Estimated by a model fitted to DFT

Cu(100) [Fm-3m] on a Te3SeO8(001) [P-1] substrate was studied in estimated r²SCAN+rVV10 (remark: this method failed a lab check: work of separation), where its interfacial work of separation equals 0.66 J m-2.
PrH2(110) [Fm-3m] on a Mo(110) [Im-3m] substrate was studied in estimated r²SCAN+rVV10, where its interfacial work of separation equals 2.53 J m-2.
W2B(101) [I4/mcm] on a Bi2O3(010) [P21/c] substrate was studied in estimated r²SCAN+rVV10 (remark: this method failed a lab check: work of separation), where its interfacial work of separation equals 1.59 J m-2.
Within estimated r²SCAN+rVV10, P4/nmm Ta2Se(001) on Fm-3m ScSb(100) is found to have an interfacial work of separation of 0.41 J m-2.
Ta2Si(112) [I4/mcm] on a Ta5N6(0001) [P63/mcm] substrate was studied in estimated r²SCAN+rVV10, where its interfacial work of separation equals 3.91 J m-2.
RuAl(100) [Pm-3m] on a ZrCoBi(100) [F-43m] substrate was studied in estimated r²SCAN+rVV10 (remark: this method failed a lab check: work of separation), where its interfacial work of separation equals 3.9 J m-2.
AlB2(0001) [P6/mmm] on a K2Pt(111) [Fm-3m] substrate was studied in estimated r²SCAN+rVV10 (remark: this method failed a lab check: work of separation), where its interfacial work of separation equals 0.8 J m-2.
In(101) on a B-terminated HfB2(0001) substrate was studied in estimated r²SCAN+rVV10 (remark: this method has passed no lab check, and failed one on pairs that react), where its interfacial work of separation equals 2.31 J m-2.
Fm-3m VN(100) on P63/mmc V2AlC(0001) was studied in estimated r²SCAN+rVV10, where its interfacial work of separation equals 4.11 J m-2.
Within estimated r²SCAN+rVV10, CuI(10-10) [P63mc] on a GeS2(001) [P21/c] substrate is found to have an interfacial work of separation of 0.16 J m-2.
NiSb2(010) [Pnnm] on a Li2S(111) [Fm-3m] substrate was studied in estimated r²SCAN+rVV10 (remark: this method failed a lab check: work of separation), where its interfacial work of separation equals 0.33 J m-2.
Within estimated r²SCAN+rVV10, Ba3SnO(110) [Pm-3m] on a CoPt(001) [P4/mmm] substrate is found to have an interfacial work of separation of 1.92 J m-2.